# Approximate values from a learned model for possibly hypothetical materials (not calculations)

Calculations on the (103) surface of Ta2MoC3 in I4/mmm with ML-RPBE yield an energy of hydrogen adsorption with the revised Perdew–Burke–Ernzerhof (RPBE) functional of 0.0 eV.
Calculations on an Y3InTa12O36(010) slab in Cm with ML-r2SCAN yield a specific surface energy of 1.2 J/m^2.
With ML-r²SCAN+rVV10 with HSE06 band edges, we obtain for Au(111) on ZnWO4(010) (wolframite structure) a barrier height ΦBn of 1.3 eV.
With ML-HSE06, we obtain for a LiMgAlSe3(101) slab in P21 (from the bulk band edges) an IP of 6.8 eV.
Calculations on amorphous Hf28Sr27Al25Cu20 oxide with ML-r2SCAN (remark: a learned potential made the glass) yield a dielectric constant κ (static) of 13.
With ML-r2SCAN, we obtain for the (011) surface of ScAgGa4 in Immm a specific surface energy of 0.9 J/m^2.
Calculations on a-(Y2O3)0.538(SiO2)0.246(ZrO2)0.215 with ML-r2SCAN (remark: a learned potential made the glass) yield a dielectric constant κ (static) of 17.
Calculations on dilute-limit Fe incorporation in bcc titanium with ML-r2SCAN yield an E_sol relative to the pure solute element of 0.2 eV.
Calculations on Ca2FeNbO6 in P21/c with ML-HSE06 yield an ion-clamped dielectric constant of 4.8.
Calculations on ZnO(0001) with a Zr5Ge3 overlayer with ML-r2SCAN yield a γ_int of -2.7 J/m^2.
With ML-r2SCAN, we obtain for Os3Mg/amorphous ZrO2, with 2 interfacial O atoms per nm² (remark: a learned potential made the glass) a work of separation with slabs frozen at the interface geometry of 3.4 J/m^2.
Calculations on RbLaW2O8 in C2/m with ML-r²SCAN+rVV10 yield a heat of formation of -2.8 eV atom⁻¹.